Machine-learning estimates, not calculations

{"compound": "wurtzite GaN", "system": "Br–In complex (Br(N)–In(Ga))", "method": "estimated HSE06 hybrid DFT", "E_bind (positive = bound) for neutral defects [eV]": 0.14}
{"compound": "monoclinic HfO2", "space_group": "P21/c", "system": "Y on Hf's site next to interstitial N", "method": "ML-predicted HSE06 hybrid DFT", "E_bind (positive = bound) for E_F = E_v + E_g/2 [eV]": -0.03}
{"compound": "2H-AlN", "system": "B–Sn complex (B(Al)–Sn(Al))", "method": "ML-predicted HSE06 hybrid DFT", "remark": "shallow levels aren't counted", "(+/-) charge transition level above the VBM [eV]": 4.27}
{"compound": "h-BN", "space_group": "P6_3/mmc, #194", "system": "Ga–Li complex (Ga(N)–Li(i))", "method": "ML-estimated HSE06 hybrid DFT", "E_bind (positive = bound) for (Ga(N)-Li(i))^{0} formed from Ga(N)^{-} + Li(i)^{+} [eV]": 2.32}
{"compound": "cubic Sc2O3", "system": "In–Si complex (In(Sc)–Si(O))", "method": "ML-estimated HSE06 hybrid DFT", "E_bind (positive = bound) for neutral defects [eV]": 0.59}
{"compound": "ceria (CeO2)", "space_group": "Fm-3m, #225", "system": "P–H complex (P(O)–H(i))", "method": "ML-predicted HSE06 hybrid DFT", "E_bind (positive = bound) for (P(O)-H(i))^{6+} formed from P(O)^{5+} + H(i)^{+} [eV]": -0.24}
{"compound": "alpha-quartz SiO2", "space_group": "P3221", "system": "vacancy of Si next to interstitial F", "method": "estimated HSE06 hybrid DFT", "E_bind (positive = bound) for n-type limit, E_F = E_c [eV]": -1.56}
{"compound": "zinc-blende ZnSe", "system": "Ga–Mg complex (Ga(Se)–Mg(Zn))", "method": "surrogate HSE06 hybrid DFT", "remark": "shallow levels aren't counted", "(0/-) charge transition level above the VBM [eV]": 1.22}
{"compound": "4H-SiC", "system": "S–Li complex (S(Si)–Li(i))", "method": "estimated HSE06 hybrid DFT", "E_bind (positive = bound) for (S(Si)-Li(i))^{2+} formed from S(Si)^{+} + Li(i)^{+} [eV]": -0.04}
{"compound": "B3 AlAs", "system": "In–Ni complex (In(Al)–Ni(i))", "method": "ML-HSE06 hybrid DFT", "E_bind (positive = bound) for (In(Al)-Ni(i))^{0} formed from In(Al)^{0} + Ni(i)^{0} [eV]": 0.11}
{"compound": "theta-Al2O3", "space_group": "C2/m", "system": "interstitial Co next to interstitial H", "method": "ML-predicted HSE06 hybrid DFT", "remark": "shallow levels aren't counted", "(2+/0) charge transition level above the VBM [eV]": 3.61}
{"compound": "rhombohedral LaAlO3", "space_group": "R-3c, #167", "system": "C–H complex (C(La)–H(i))", "method": "ML-HSE06 hybrid DFT", "E_bind (positive = bound) for p-type limit, E_F = E_v [eV]": 0.77}
{"compound": "cubic In2O3", "space_group": "Ia-3, #206", "system": "migration of the As(In)–Vac(In) pair, bixbyite, charge state -1", "method": "estimated HSE06 hybrid DFT", "migration barrier [eV]": 2.69}
{"compound": "β-Ga2O3", "system": "complex of a F interstitial and a vanadium interstitial", "method": "estimated HSE06 hybrid DFT", "remark": "shallow levels aren't counted", "(3+/2+) charge transition level above the VBM [eV]": 0.1}
{"compound": "rutile TiO2", "space_group": "P42/mnm", "system": "C on Ti's site next to interstitial Ni", "method": "ML-estimated HSE06 hybrid DFT", "remark": "shallow levels aren't counted", "(4+/3+) charge transition level above the VBM [eV]": 0.35}
{"compound": "monoclinic ordered Hf0.5Zr0.5O2", "space_group": "Pc, #7", "system": "F–Li complex (F(O)–Li(Hf)), an ordered alloy", "method": "surrogate HSE06 hybrid DFT", "remark": "shallow levels aren't counted", "(0/2-) charge transition level above the VBM [eV]": 1.43}
{"compound": "monoclinic ZrO2", "space_group": "P21/c", "system": "As on Zr's site next to F on O's site", "method": "surrogate HSE06 hybrid DFT", "E_bind (positive = bound) for (As(Zr)-F(O))^{2+} formed from As(Zr)^{+} + F(O)^{+} [eV]": 0.04}
{"compound": "cubic Cu2O", "space_group": "Pn-3m, #224", "system": "diffusion of interstitial Au, cuprite, charge state +1", "method": "estimated r2SCAN meta-GGA", "migration barrier [eV]": 0.56}
{"compound": "cubic Y3Al5O12", "space_group": "Ia-3d, #230", "system": "migration of the I(O)–Vac(O) pair, garnet, charge state +3", "method": "ML-predicted r2SCAN meta-GGA", "migration barrier [eV]": 2.44}
{"compound": "wurtzite BeO", "system": "Hf–Cr complex (Hf(Be)–Cr(i))", "method": "ML-estimated HSE06 hybrid DFT", "E_bind (positive = bound) for (Hf(Be)-Cr(i))^{3+} formed from Hf(Be)^{2+} + Cr(i)^{+} [eV]": -1.09}
{"compound": "cubic NiSi2", "space_group": "Fm-3m, #225", "system": "migration of the W(Ni)–Vac(Ni) pair, fluorite-type", "method": "ML-estimated r2SCAN meta-GGA", "migration barrier [eV]": 3.3}
{"compound": "zincite (ZnO)", "system": "C–F complex (C(Zn)–F(O))", "method": "surrogate HSE06 hybrid DFT", "E_bind (positive = bound) for E_F = E_v + E_g/2 [eV]": -0.21}
{"compound": "ZnTe", "space_group": "F-43m", "system": "Ta on Zn's site next to interstitial Cu", "method": "ML-predicted HSE06 hybrid DFT", "remark": "shallow levels aren't counted", "(0/-) charge transition level above the VBM [eV]": 2.22}
{"compound": "C", "space_group": "Fd-3m", "system": "Ge on C's site next to In on C's site", "method": "ML-HSE06 hybrid DFT", "remark": "shallow levels aren't counted", "(0/-) charge transition level above the VBM [eV]": 3.11}
{"compound": "diamond cubic Si", "space_group": "Fd-3m, #227", "system": "complex of a native Si interstitial and a vanadium interstitial", "method": "ML-estimated HSE06 hybrid DFT", "remark": "shallow levels aren't counted", "(0/-) charge transition level above the VBM [eV]": 1.1}
{"compound": "cubic Ge", "space_group": "Fd-3m, #227", "system": "diffusion of interstitial O, diamond-cubic, charge state -2", "method": "surrogate r2SCAN meta-GGA", "migration barrier [eV]": 1.3}
{"compound": "rock-salt MgO", "system": "Ti–C complex (Ti(Mg)–C(i))", "method": "surrogate HSE06 hybrid DFT", "E_bind (positive = bound) for p-type limit, E_F = E_v [eV]": -4.6}
{"compound": "zinc-blende Si0.5Ge0.5", "space_group": "F-43m, #216", "system": "As–Ba complex (As(Si)–Ba(Ge)), an ordered alloy", "method": "estimated HSE06 hybrid DFT", "remark": "shallow levels aren't counted", "(0/-) charge transition level above the VBM [eV]": 0.65}
{"compound": "2H-WS2", "space_group": "P63/mmc", "system": "F on S's site next to interstitial Mn", "method": "ML-predicted HSE06 hybrid DFT", "E_bind (positive = bound) for n-type limit, E_F = E_c [eV]": 1.06}
{"compound": "α-SnO", "system": "C–Y complex (C(O)–Y(Sn))", "method": "ML-estimated HSE06 hybrid DFT", "E_bind (positive = bound) for (C(O)-Y(Sn))^{2+} formed from C(O)^{0} + Y(Sn)^{+} + h⁺ [eV]": 0.13}
{"compound": "tetragonal SrTiO3", "space_group": "I4/mcm", "system": "Ta on Sr's site next to W on Ti's site", "method": "ML-estimated HSE06 hybrid DFT", "remark": "shallow levels aren't counted", "(3+/2+) charge transition level above the VBM [eV]": 3.06}
{"compound": "rutile SnO2", "space_group": "P42/mnm", "system": "Hf on Sn's site next to Y on Sn's site", "method": "ML-estimated HSE06 hybrid DFT", "E_bind (positive = bound) for (Hf(Sn)-Y(Sn))^{0} formed from Hf(Sn)^{0} + Y(Sn)^{0} [eV]": 0.36}